Estimated by a model fitted to DFT

Within estimated HSE06 hybrid DFT, C on Ga's site next to interstitial vanadium (V, which isn't a vacancy) in wurtzite GaN (P63mc) (remark: shallow levels aren't counted) is found to have a (0/+1) defect level above the top of the valence band of 2.92 eV.
Within surrogate HSE06, gallium in place of one silicon atom next to a vacant carbon site in β-SiC is found to have a stabilization energy of the pair in Ga_Si(-1) + v_C(+1) → Ga_Si–v_C(0) of 1.44 eV.
Within ML-r2SCAN, Sb hopping via vacancies in NiSi (Pnma) (orthorhombic, on Si's site, paired with a vacancy of Si) is found to have an energy barrier for diffusion (excluding formation) of 1.87 eV.
A complex of Ca substituting for Al and a Cd atom occupying an Al site in α-Al2O3 was studied in surrogate HSE06 (remark: shallow levels aren't counted), where its 0/-1 level relative to the VBM equals 1.17 eV.
Within ML-HSE06, the nearest-neighbour configuration of a single Cu interstitial and one Hf atom in place of a host Ca atom in α-CaF2 (remark: shallow levels aren't counted) is found to have a 0/-1 thermodynamic level (from VBM) of 8.57 eV.
B(i) in the -1 charge state in Y3Al5O12 (Ia-3d) (garnet) was studied in ML-r2SCAN, where its migration enthalpy equals 1.32 eV.
Within ML-estimated HSE06, a Be atom at an interstitial site beside Mg replacing a Zn atom in sphalerite ZnSe is found to have a binding energy of the neutral pair of 0.14 eV.
Within ML-estimated HSE06, Ge interstitial carrying total charge +2 in Y2O3 (bixbyite) is found to have a kinetic barrier to long-range diffusion of 1.56 eV.
Co-site As with an adjacent Co vacancy in CoSi2 (fluorite-type) was studied in estimated r2SCAN, where its energy barrier for diffusion (excluding formation) equals 2.79 eV.
Ag on the Al sublattice and Ta at a site normally held by Al on neighbouring sites in wurtzite AlN was studied in ML-predicted HSE06, where its stabilization energy of the pair in Ag_Al(-2) + Ta_Al(+2) → Ag_Al–Ta_Al(0) equals 2.19 eV.
A complex of Cr in place of one C atom and Sb at a C site in diamond (C) was studied in surrogate HSE06, where its complex binding energy, Cr_C(0) + Sb_C(+1) → Cr_C–Sb_C(+1) equals -0.3 eV.
Within surrogate HSE06, Cd on Ga's site next to Ni on In's site in CuAu-I ordered InGaAs2 (an ordered alloy) is found to have an energy gain upon Cd_Ga(-1) + Ni_In(0) + h⁺ → Cd_Ga–Ni_In(0) of 0.23 eV.